{"compound": "tetragonal Al2CS", "space_group": "I-42d", "method": "ML-r2SCAN", "static dielectric constant": 9.8}